Surrogate-model predictions

the SrCO$_3$(101)/tetragonal ZrO$_2$(001) interface was studied in ML-estimated r²SCAN+rVV10, where its work of separation equals 1 J m-2.
the MoSi$_2$(001)/Nd$_2$O$_3$(0001) interface was studied in ML-estimated r²SCAN+rVV10 (remark: this method failed a lab check: work of separation), where its work of separation equals 1.6 J m-2.